- SrZrO3/La0.5Bi0.5LuO3 on Sr0.5Pb0.5TiO3(001): an ML model of a dielectric-dependent hybrid+SOC (remark: this method failed a lab check) hole barrier from the first layer into the second -1.45 eV
- La0.5Bi0.5Al0.25Sc0.75O3/KNbO3 on SrZr0.75Sn0.25O3(001): an ML model of a dielectric-dependent hybrid+SOC (remark: this method failed a lab check) hole barrier from the first layer into the second 0.37 eV
- LaSc0.75Lu0.25O3/LaScO3, strained to LaInO3 (001): an ML model of a dielectric-dependent hybrid+SOC (remark: this method failed a lab check) hole barrier from the first layer into the second 0.15 eV
- PbZrO3/Ba0.5Pb0.5Hf0.75Ge0.25O3 on NdScO3(001): an ML model of a dielectric-dependent hybrid+SOC (remark: this method failed a lab check) hole barrier from the first layer into the second 0.46 eV
- β-Al0.5In0.5GaO3/β-(Al0.25Ga0.75)2O3, strained to β-Ga2O3 (001): an ML model of a dielectric-dependent hybrid+SOC (remark: this method failed a lab check) hole barrier from the first layer into the second 0.20 eV
- β-(Al0.75Ga0.25)2O3/β-(In0.125Ga0.875)2O3, strained to β-Al1.5In0.25Ga0.25O3 (010): an ML model of a dielectric-dependent hybrid+SOC (remark: this method failed a lab check) hole barrier from the first layer into the second -0.15 eV
- β-Al0.25Ga1.75O3/β-Al0.75In0.5Ga0.75O3 on β-Al1.25In0.25Ga0.5O3(010): an ML model of a dielectric-dependent hybrid+SOC (remark: this method failed a lab check) hole barrier from the first layer into the second -0.05 eV
- LaAl0.25In0.75O3/BaTiO3, strained to BaTiO3 (001): an ML model of a dielectric-dependent hybrid+SOC (remark: this method failed a lab check) hole barrier from the first layer into the second -0.10 eV
- LaAl0.75Sc0.25O3/KTa0.75Nb0.25O3, strained to KNbO3 (001): an ML model of a dielectric-dependent hybrid+SOC (remark: this method failed a lab check) hole barrier from the first layer into the second 0.05 eV
- LaLuO3/BiAlO3 on LaAlO3(001): an ML model of a dielectric-dependent hybrid+SOC (remark: this method failed a lab check) hole barrier from the first layer into the second -0.03 eV
- La0.5Y0.5Al0.75Sc0.25O3/NaSbO3, strained to KTaO3 (001): an ML model of a dielectric-dependent hybrid+SOC (remark: this method failed a lab check) hole barrier from the first layer into the second 0.47 eV
- K0.5Na0.5SbO3/K0.5Ag0.5Nb0.75Sb0.25O3, strained to Ba0.5Sr0.5Hf0.25Sn0.75O3 (001): an ML model of a dielectric-dependent hybrid+SOC (remark: this method failed a lab check) hole barrier from the first layer into the second -0.38 eV